Crystal & Symmetry & System & Functional & Remark & Result \\
\hline
tetragonal Ac16RhIn7O32 & P4/ncc & - & ML-r2SCAN meta-GGA & - & heat of formation -3.0 eV/atom \\
hexagonal V2SnC & P63/mmc & (0001)-oriented surface & ML-r2SCAN meta-GGA & - & vacuum work function 4.8 eV \\
monoclinic RbAuSiS3 & C2/m & neutral S vacancy defect (v_S), S-rich conditions & ML-r2SCAN+rVV10 & - & defect formation enthalpy ΔHf 2.1 eV \\
orthorhombic YPd5In & Cmmm & - & ML-HSE06 hybrid DFT & - & estimated VBM–CBM gap 0.0 eV \\
tetragonal Ti5AgCo4 & P4/mmm & - & ML-r2SCAN meta-GGA & - & bulk modulus 147 GPa \\
amorphous C52Hf30Sc18 oxide & - & - & ML-r2SCAN+rVV10 & a learned potential made the glass & Young's modulus 79 GPa \\
triclinic Y16Bi15MnO48 & P1 & - & ML-HSE06 hybrid DFT & - & estimated VBM–CBM gap 2.9 eV \\
monoclinic Zr3Pd4Sn4 & Pm & - & ML-r2SCAN meta-GGA & - & estimated VBM–CBM gap 0.0 eV \\